Rough figures, taken from calculations and perturbed at random

{"compound": "monoclinic zirconium(IV) oxide", "system": "diffusion of interstitial Ar, charge state 0", "method": "approximate DFT (r2SCAN)", "migration barrier (within the (1 0 0) plane) [eV]": 1.7}
{"compound": "diamond-cubic carbon", "system": "diffusion of interstitial B, charge state -1, unpaired electrons: 2", "method": "approximate hybrid DFT (HSE06)", "migration barrier (in all three dimensions) [eV]": 4.02}
{"compound": "HfSiO4", "space_group": "I41/amd", "system": "Ge migration by the interstitial mechanism, zircon-type, charge +4", "method": "approximate DFT (r2SCAN)", "remark": "r2SCAN's barrier changed by +0.46 eV from the smaller supercell to the larger, so it may not be converged in the cell's size", "migration barrier (along [0 0 1]) [eV]": 1.45}
{"compound": "tetragonal strontium titanium trioxide", "system": "diffusion of interstitial Co, charge state +3, unpaired electrons: 2", "method": "approximate hybrid DFT (HSE06)", "remark": "If the spin changes on the way, to 4 unpaired electrons, the barrier in HSE06 could be as low as 1.76 eV", "migration barrier (in all three dimensions) [eV]": 2}
{"compound": "zinc-blende boron monoarsenide", "system": "diffusion of interstitial Au, charge state -1", "method": "approximate DFT (r2SCAN)", "migration barrier (within the (1 1 -1) plane) [eV]": 1.9}
{"compound": "ordered ferroelectric Hf0.5Zr0.5O2", "system": "diffusion of interstitial Ag, charge state +2, unpaired electrons: 1", "method": "approximate DFT (r2SCAN)", "migration barrier (along [1 0 0]) [eV]": 1.63}
{"compound": "Cu", "space_group": "Fm-3m", "system": "Ni migration by the vacancy mechanism, fcc, on Cu's site, paired with a vacancy of Cu", "method": "approximate DFT (r2SCAN)", "migration barrier (in all three dimensions) [eV]": 0.95}
{"compound": "hcp titanium", "system": "Co–vacancy pair moving on the Ti sublattice", "method": "approximate DFT (r2SCAN)", "remark": "The search reached its limit of time before it had tried every likely hop, so a lower path is likelier than usual", "migration barrier (in all three dimensions) [eV]": 0.94}
{"compound": "polar orthorhombic hafnium(IV) oxide", "system": "diffusion of interstitial Pd, charge state 0", "method": "approximate hybrid DFT (HSE06)", "migration barrier (along [0 0 1]) [eV]": 0.66}
{"compound": "β-gallium sesquioxide", "system": "diffusion of interstitial Hf, charge state +4", "method": "approximate DFT (r2SCAN)", "remark": "In r2SCAN a form with the displaced host atom further from the guest, or the host further rearranged, lies up to 0.4 eV below the lowest compact form", "migration barrier (along [0 0 1]) [eV]": 1.3}